Machine-learning estimates for known or invented materials:

Crystal  Space group  Case  Method  Remark  Donor level (+1/0) above E$_v$ [eV]
rubidium tantalate  C2/m  $\mathrm{Au_{Ta}}$  ML-hybrid DFT (HSE06)  further charges may be stable  1.0